| Compound | Space group | Case | Theory | Remark | Result |
|---|---|---|---|---|---|
| film of NaCl-type NdTe(100) on kesterite Cu2ZnSnS4(100) | - | - | ML-r²SCAN+rVV10 | this method failed a lab check | work of interfacial separation 1.42 J/m² |
| Cr5RbS8 | C2/m | T = 300 K | ML-r2SCAN meta-GGA | - | lattice thermal conductivity without isotope scattering 5.4 W m⁻¹ K⁻¹ |